Compound & Space group & System & Method & Remark & Result \\
\hline
SnZnAgZr & Pmmm & - & ML-DFT (r2SCAN) & - & energy of formation -0.29 eV/atom \\
HfGe2 on Cd2SeTe(110) & - & - & ML-DFT (r2SCAN) & - & interface energy 0.31 J/m² \\
Ba$_{2}$Fe$_{3}$HV$_{6}$O$_{22}$ & P$\bar{1}$ & - & ML-r²SCAN+U & - & hole mass 13.5 m_e \\
Ac2ScTaO7 & Imma & - & ML-DFT (r2SCAN) & - & static permittivity 39.1 \\
junction between GaSb$_{0.4375}$As$_{0.5625}$ and Al$_{0.375}$Ga$_{0.625}$As$_{0.8125}$P$_{0.1875}$, pseudomorphic on GaAs(001) & - & - & ML-HSE06 + spin-orbit coupling & this method failed a lab check & electron barrier from the first layer into the second 0.15 eV \\
Y2Cu2O5 & P-62m & (10-10) surface & ML-RPBE & - & adsorption energy of Cl by RPBE -0.37 eV \\
cubic ZnS(110) deposited on cubic BaZrO$_{3}$(110) & - & - & ML-r²SCAN+rVV10 & this method failed a lab check & work of separation 1.18 J/m² \\
MoAlBe$_{5}$ScZr$_{2}$ & P4/mmm & (102) face & ML-DFT (LDA) & - & work function 4.14 eV \\
CoNi$_{3}$Se$_{6}$ & R3 & Co–Ni antisite pair, charge: 0 & ML-DFT (r2SCAN) & - & energy to exchange two nearby atoms 0.15 eV \\
Zn & I4$_{1}$/amd & dilute-limit Al incorporation & ML-DFT (r2SCAN) & - & heat of solution from its element 0.11 eV \\
NbRbFr$_{2}$Te$_{4}$ & I$\bar{4}$2m & - & ML-r²SCAN+rVV10 & without LO-TO splitting & top optical phonon 234 cm-1 \\
SnK$_{2}$As$_{2}$S$_{6}$ & P$\bar{3}$ & - & ML-HSE06 with spin-orbit coupling where it matters, averaged at 300 K & - & mean hole mass in HSE06 1.83 mₑ \\
Fe$_{12}$Ta$_{8}$K$_{3}$O$_{34}$ & Imma & (101) face & ML-DFT-PBEsol & - & work function 3.61 eV \\
Ni$_{3}$VSb$_{2}$P$_{4}$O$_{20}$ & Cmce & (110) face & ML-r²SCAN+U & - & ionization energy 6.89 eV \\
tetragonal HfO$_{2}$(001) deposited on CH$_{2}$(101) (I4/mmm) & - & - & ML-r²SCAN+rVV10 & this method failed a lab check & work of separation 0.77 J/m² \\
Sb & I4/mmm & dilute-limit Si incorporation & ML-DFT (r2SCAN) & - & heat of solution from its element 0.76 eV \\